Calculated results with some random noise added

orthorhombic Si2N2O, C on N's site next to C on N's site by approximate HSE06 => complex binding energy, C_N(-1) + C_N(-1) → C_N–C_N(-2) -0.72 eV